Predictions of a model fitted to DFT for possibly hypothetical materials.

Mo2B on AlGaN2(000-1); ML-r2SCAN with HSE06 band edges (remark: this method failed a lab check); n-type Schottky barrier: 1.4 eV
Zr3Au on c-BN(110); ML-r2SCAN with HSE06 band edges (remark: this method failed a lab check); n-type Schottky barrier: 3.1 eV